Estimates only: a machine-learned model predicted what each named method would give, and no value below is a calculation or measurement. Some random noise has been added.

Checked the estimated HSE06 attachment energy (one extra neutral interstitial joining a neutral cluster, positive if bound) for an interstitial Ni atom attached to a cluster of four Ga substituted next to a vacancy in germanium and got 2.43 eV.
Density functional theory with estimated HSE06 puts the interstitial binding energy (relative to the existing neutral cluster and a distant neutral interstitial, positive if bound) for a vacant site bordered by four Ga in substitutional positions in Ge (Fd-3m) with the Au interstitial attached at about 4.46 eV.
With estimated HSE06, the attachment energy (one extra neutral interstitial joining a neutral cluster, positive if bound) for the complex formed when the Fe interstitial joins a vacancy with two Al on neighbouring lattice sites in silicon is 2.7 eV.
Within estimated HSE06, the binding energy (neutral pair relative to its separate neutral parts, positive if bound) for the nearest-neighbour pair of an interstitial C atom and Ga occupying one Ge site in SiGe, ordered as zinc blende (the real alloy is random) comes to 1.21 eV.
The entry for a cluster of three P substituted next to a vacancy in germanium records the estimated HSE06 total association energy (energy released when the vacancy and all dopants come together, all species neutral) as about 4.4 eV.
Note on the Zn2C2V complex in germanium: overall cluster binding energy (all species neutral, positive when more stable than the fully separated parts) with estimated HSE06 is 2.02 eV.
Q: What is the estimated HSE06 capture energy (drop in energy on adding one neutral interstitial to the neutral cluster) for the F_i defect bound to a dopant-vacancy complex of composition TeV in silicon? A: about 2.9 eV.
We consider silicon containing an interstitial F atom attached to a vacancy whose nearest neighbours include three Bi (remark: all defects neutral), for which the estimated HSE06 interstitial-to-cluster binding energy is 2.3 eV.
In estimated HSE06, the trapping energy (energy released when the neutral cluster binds one more neutral interstitial) associated with the complex formed when a single Co interstitial joins a vacancy with three N on neighbouring lattice sites in Si is 1.0 eV.
The defect-pair binding energy (all species neutral, positive for attraction) that estimated HSE06 assigns to the nearest-neighbour pair of a single vanadium interstitial and Re substituting for Si in SiGe, ordered as zinc blende (the real alloy is random) is about 2.0 eV.
The estimated HSE06 prediction for the defect-pair binding energy (all species neutral, positive for attraction) of SiGe (F-43m) containing a single Zn atom replacing Ge and the Na-on-Si substitution as nearest neighbours is 2.1 eV.
The estimated HSE06 prediction for the pair binding strength (energy by which the neutral pair lies below its separate neutral constituents) of the first-neighbour pair formed by one W atom in an interstitial position and Ti on a host lattice site in Si is about 1.6 eV.
